Estimated by a model fitted to DFT

β-gallia, complex formed by Mg substituting for Ga and a Ga self-interstitial (Mg_Ga–Gaᵢ)
functional: ML-estimated HSE
binding energy (positive if they attract) (Mg_Ga(-1) + Ga_i(+3) → Mg_Ga–Ga_i(+2)): 2 eV

cubic gallium(III) arsenide, complex formed by a F interstitial and a Na interstitial (Fᵢ–Naᵢ)
functional: surrogate HSE
binding energy (positive if they attract) (Fermi level at the conduction band's bottom): 0.53 eV

wurtzite ZnO in P63mc, Al on Zn's site next to Hf on Zn's site
functional: ML-predicted HSE
binding energy (positive if they attract) (Al_Zn(+1) + Hf_Zn(+2) → Al_Zn–Hf_Zn(+3)): -0.87 eV

alpha-aluminium oxide, complex formed by Sc substituting for Al and a Cu interstitial (Sc_Al–Cuᵢ)
functional: ML-predicted HSE
remark: shallow levels aren't counted
transition level above valence band (+1/-1): 6.77 eV

alpha-stannous oxide in P4/nmm, complex formed by P substituting for O and Te substituting for O (P_O–Te_O)
functional: estimated HSE
remark: shallow levels aren't counted
transition level above valence band (0/-1): 0.34 eV

monoclinic HfO2 in P21/c, In on Hf's site next to interstitial Mn
functional: estimated HSE
binding energy (positive if they attract) (Fermi level at the host's own trapped hole's level): 0.91 eV

bixbyite scandium(III) oxide, migration of the W interstitial, q=+6
functional: estimated HSE
migration barrier: 2.38 eV

diamond-cubic germanium in Fd3̄m, complex formed by C on a lattice site and Cr on a lattice site (C_Ge–Cr_Ge)
functional: ML-HSE
binding energy (positive if they attract) (C_Ge(0) + Cr_Ge(0) → C_Ge–Cr_Ge(0)): 0.29 eV

zinc-blende ZnTe, migration of the Mn interstitial, q=+1
functional: ML-estimated HSE
migration barrier: 0.47 eV

diamond-cubic silicon, migration of the Zr interstitial, q=+1
functional: estimated r²SCAN
migration barrier: 2.3 eV

wurtzite gallium(III) nitride, complex formed by Y substituting for Ga and a Mn interstitial (Y_Ga–Mnᵢ)
functional: ML-predicted HSE
binding energy (positive if they attract) (Y_Ga(0) + Mn_i(+2) → Y_Ga–Mn_i(+2)): 0.23 eV

hafnon (hafnium orthosilicate), complex formed by Ba substituting for Si and C substituting for Hf (Ba_Si–C_Hf)
functional: estimated HSE
binding energy (positive if they attract) (Ba_Si(-1) + C_Hf(0) → Ba_Si–C_Hf(-1)): 2.64 eV

3C-gallium(III) phosphide, complex formed by La substituting for Ga and a Ga vacancy defect (La_Ga–v_Ga)
functional: ML-HSE
binding energy (positive if they attract) (between neutral defects): 0.83 eV

C in Fd-3m, Ni migration by the vacancy mechanism, diamond-cubic, on C's site, paired with a vacancy of C, charge -2
functional: ML-predicted HSE
migration barrier: 6.81 eV

alpha-quartz germanium oxide, complex formed by Ga substituting for Ge and Mg substituting for Ge (Ga_Ge–Mg_Ge)
functional: surrogate HSE
remark: shallow levels aren't counted
transition level above valence band (-1/-2): 3.42 eV

wurtzite beryllia in P6₃mc, complex formed by Ge substituting for Be and a Cl interstitial (Ge_Be–Clᵢ)
functional: ML-predicted HSE
remark: shallow levels aren't counted
transition level above valence band (+2/+1): 3.46 eV

2H-molybdenum(IV) sulfide in P6₃/mmc, complex formed by F substituting for S and La substituting for Mo (F_S–La_Mo)
functional: ML-HSE
remark: shallow levels aren't counted
transition level above valence band (0/-1): 0.98 eV

baddeleyite (zirconium oxide), complex formed by P substituting for O and Sc substituting for Zr (P_O–Sc_Zr)
functional: ML-HSE
binding energy (positive if they attract) (P_O(-1) + Sc_Zr(-1) → P_O–Sc_Zr(-2)): -0.14 eV

2H-WS2 in P63/mmc, La on W's site next to a vacancy of W
functional: estimated HSE
binding energy (positive if they attract) (between neutral defects): 2.59 eV

IGZO (InGaZnO₄) in P2/m, complex formed by Be substituting for Ga and Si substituting for Zn (Be_Ga–Si_Zn), compositionally ordered alloy
functional: surrogate HSE
binding energy (positive if they attract) (Fermi level at the valence band's top): -0.05 eV

ordered zinc-blende In₀.₅Ga₀.₅As, migration of the Pt interstitial, q=0
functional: surrogate HSE
migration barrier: 0.49 eV

alpha-quartz silicon dioxide in P3₂21, complex formed by a K interstitial and a Li interstitial (Kᵢ–Liᵢ)
functional: ML-estimated HSE
binding energy (positive if they attract) (Fermi level at mid-gap): -1.02 eV

ordered zinc-blende Si₀.₅Ge₀.₅, migration of the La interstitial, q=+3
functional: estimated r²SCAN
migration barrier: 1.62 eV

disilicon dinitride oxide (Si₂N₂O) in Cmc2₁, complex formed by F substituting for N and Sn substituting for Si (F_N–Sn_Si)
functional: ML-predicted HSE
binding energy (positive if they attract) (between neutral defects): 1.93 eV